Surrogate-model predictions

Compound & Functional & Remark & Work of separation [J/m²] \\
\hline
trigonal Co2AlSi2(0001) covered by cubic YPt3(111) & ML-estimated r2SCAN+rVV10 & - & 3.3 \\
tetragonal Pd4S(001) covered by cubic HfC(100) & ML-estimated r2SCAN+rVV10 & - & 3.1 \\
cubic PtP2(100) covered by sulvanite-type Cu3VSe4(110) & ML-estimated r2SCAN+rVV10 & - & 1 \\
F-43m GaSb(110) on Fd-3m C(111) & ML-estimated r2SCAN+rVV10 & - & 2.9 \\
PuBr3-type DyCl3(001) covered by L10 NbIr(101) & ML-estimated r2SCAN+rVV10 & this method failed a lab check: work of separation & 1 \\
hexagonal Zr5Al3C(10-10) covered by hexagonal PtSb(10-10) & ML-estimated r2SCAN+rVV10 & - & 3 \\
Pbcn Rh2S3(100) on P63/mmc YCuO2(11-22) & ML-estimated r2SCAN+rVV10 & - & 1.5 \\
tetragonal PrOI(001) covered by tetragonal Hf2Si(001) & ML-estimated r2SCAN+rVV10 & this method failed a lab check: work of separation & 0.7 \\